Rough figures, taken from calculations and perturbed at random

Task: estimate the approximate HSE06 hybrid DFT result for the Al-Mg pair (Al(C)–Mg(C)) in diamond (C).
Answer: binding energy (positive if they attract) (Fermi level at mid-gap) 3.29 eV

Q: What does approximate HSE06 hybrid DFT give for the Y-vacancy pair (Y(Ge)–Vac(O)) in alpha-quartz GeO2 (remark: Y_Ge can rearrange into a lower defect)?
A: The binding energy (positive if they attract) (Fermi level at mid-gap) is 2.11 eV.